According to ML-DFT (r2SCAN), Ti4Nb8Ni5Rh15 (Amm2) has a formation energy from the elements of -0.6 eV/atom.
At the ML-DFT (r2SCAN) level, LiTaF6 (R-3) shows a formation energy from the elements of -3.5 eV/atom.
According to ML-DFT (r2SCAN), the (100) surface of LaIr12 (I4/mmm) has an E_surf of 2.2 J/m^2.
According to ML-r2SCAN+rVV10, double-layer PaSe3 (remark: this method failed a lab check) has an interlayer separation energy of 0.34 J/m^2.
At the ML model of a dielectric-dependent hybrid+SOC level, the interface of CaTiO3 with K0.5Ag0.5Nb0.75Sb0.25O3 (substrate: SrTiO3(001)) (remark: this method failed a lab check) shows a valence band offset (CaTiO3 relative to K0.5Ag0.5Nb0.75Sb0.25O3) of -0.2 eV.
At the ML-DFT (r2SCAN) level, Ra2LuRuO6 (Fm-3m) shows a CBM effective mass of 1.0 m₀.
According to ML-r2SCAN with HSE06's shift, melt-quenched amorphous gallium-hafnium-selenium (26 at.% Ga, 12 at.% Hf and 62 at.% Se) (remark: a learned potential made the glass; this method failed a lab check) has an estimated band gap energy by the Tauc method of 2.0 eV.
According to ML-DFT (r2SCAN), AuSn2P (R3m) has a ħω_p of 6.1 eV.
At the ML-r2SCANh level, Gd3Si2O8Br (F-43m) shows an estimated band gap of 5.1 eV.
At the ML-DFT (r2SCAN) level, Tl2Sb2As2O7 (Imm2) shows a bulk modulus B_0 of 20 GPa.
At the ML-r2SCAN+rVV10 with HSE06 band edges level, Fm-3m Mg2Sn(110) on R3c BiFeO3(11-20) shows a valence band offset (Mg2Sn relative to BiFeO3) of 2.8 eV.
According to ML-DFT (r2SCAN), Zn2Al2Se5 (C2) has a CBM effective mass of 0.20 m₀.
According to ML-hybrid DFT (HSE06), Rb2LiNbO4 (Pmmn) has a formation energy from the elements of -2.3 eV/atom.
At the ML-DFT (r2SCAN) level, the (221) surface of TiV2B6 (Cmmm) shows an E_surf of 2.6 J/m^2.
According to ML-hybrid DFT (HSE06), Zr-site Nb in Sr7Zr(BO3)6 (R-3) (remark: further charges may be stable) has an E(0/1-) - E_VBM of 4.2 eV.
At the ML-DFT (r2SCAN) level, the (30-32) surface of Y3MnAl3Si2 (P-62m) shows an E_surf of 1.4 J/m^2.
According to ML-r2SCAN+rVV10, the dilute limit of Ba doping in Bi (R-3m) has an impurity solution energy relative to its pure element of -1.3 eV.
At the ML-r2SCAN with HSE06 band edges level, Sr5Si3 on SiGe(001) (remark: this method failed a lab check) shows an electron Schottky barrier of 0.6 eV.
According to ML-DFT (r2SCAN), VCr5Rh6 (Immm) has an electron-phonon resistivity at 300 K of 33 μΩ cm.
According to ML-r2SCAN+rVV10, Ca2CdS3 (Fdd2) has a static ε_r of 9.
At the ML-DFT (r2SCAN) level, Fe4Ca3Al (I4/mmm) shows a shear modulus G of 26 GPa.
At the ML-DFT (r2SCAN) level, amorphous As93Sn7 oxide (remark: a learned potential made the glass) shows an ε_s of 9.
At the ML-DFT (r2SCAN) level, Sr3V3Al8 (Immm) shows a ħω_p of 2.0 eV.
At the ML-r2SCAN+rVV10 with HSE06 band edges level, AlAs(110) covered by MoP2(010) (remark: this method failed a lab check) shows an electron Schottky barrier of 0.9 eV.